Output of a DFT surrogate for materials that may not exist (not first-principles results):

## Ba3 Ni1 Ru5 (#193)
ML-r2SCAN results
hydrostatic bulk modulus: 73 GPa

## NiC4N6 (Pnma)
ML-r2SCAN+rVV10 results
hydrostatic bulk modulus: 19 GPa

## Co1 S3 Sb1 (#62)
ML-r2SCAN results
hydrostatic bulk modulus: 49 GPa

## Sc1 Zn2 Zr1 (#123)
ML-r2SCAN results
hydrostatic bulk modulus: 97 GPa

## BaAu2GaSi (P4/nmm)
ML-r2SCAN results
hydrostatic bulk modulus: 78 GPa

## Al2 Fe18 Ga26 Rh2 Zr3 (#166)
ML-r2SCAN results
hydrostatic bulk modulus: 127 GPa

## F2 Hg2 Se1 (#139)
ML-r2SCAN results
hydrostatic bulk modulus: 45 GPa

## Pt6Sn2Al (P-62m)
ML-r2SCAN results
hydrostatic bulk modulus: 183 GPa

## Ba1 Cu3 Ga6 Ge2 Y32 (#12)
ML-r2SCAN results
hydrostatic bulk modulus: 49 GPa

## Ge8H16CuP8Pt (P-1)
ML-r2SCAN+rVV10 results
hydrostatic bulk modulus: 16 GPa

## La2 Si4 Sr1 Zn4 (#71)
ML-r2SCAN results
hydrostatic bulk modulus: 77 GPa

## Ir1 Mo2 Pd1 Rh2 V2 (#119)
ML-r2SCAN results
hydrostatic bulk modulus: 271 GPa

## Ca4 La1 Zn5 (#123)
ML-r2SCAN results
hydrostatic bulk modulus: 38 GPa

## Al3 Cd2 Er1 O8 (#15)
ML-r2SCAN+U results
hydrostatic bulk modulus: 133 GPa

## Mg4 Si1 Y5 (#123)
ML-r2SCAN results
hydrostatic bulk modulus: 49 GPa

## Ca2 In1 P1 Te5 (#36)
ML-r2SCAN+rVV10 results
hydrostatic bulk modulus: 32 GPa

## Ho3 La3 O15 Te1 Zn3 (#8)
ML-r2SCAN results
hydrostatic bulk modulus: 144 GPa

## Cr1 Ga1 Ru4 (#216)
ML-r2SCAN results
hydrostatic bulk modulus: 234 GPa

## Er1 S8 Sc6 (#130)
ML-r2SCAN results
hydrostatic bulk modulus: 94 GPa

## Cu6 Ga1 Pd2 Sc3 (#38)
ML-r2SCAN results
hydrostatic bulk modulus: 126 GPa

## Ge3 Ni4 Sn1 Y2 (#115)
ML-r2SCAN results
hydrostatic bulk modulus: 127 GPa

## Co1 Mn1 O2 (#122)
ML-r2SCAN+U results
hydrostatic bulk modulus: 130 GPa

## ZrAgZnGa (Pmmm)
ML-r2SCAN results
hydrostatic bulk modulus: 113 GPa

## Ca1 La1 Mo2 O6 (#6)
ML-r2SCAN+U results
hydrostatic bulk modulus: 175 GPa